These calculated values have been blurred a little, so none is exact

Compound	Case	Theory	Migration barrier (along [0 0 1]) [eV]
HfO2	S_O–V_O pair in charge state +2, polar orthorhombic	approximate HSE06	1.63